These calculated values have been blurred a little, so none is exact

{"formula": "w-AlN", "case": "substitutional lithium on the aluminum sublattice paired with sulfur on the nitrogen site", "xc": "approximate HSE06", "reaction energy gain for Li_Al(-2) + S_N(+1) → Li_Al–S_N(-1) [eV]": 2.14}
{"formula": "monoclinic HfO2", "sg": "P21/c", "case": "nearest-neighbour configuration of Ca on the Hf sublattice and La on the Hf sublattice", "xc": "approximate HSE06", "remark": "the host may rearrange around Ca_Hf–La_Hf(0); the host may rearrange around Ca_Hf(0)", "neutral binding energy [eV]": 0.96}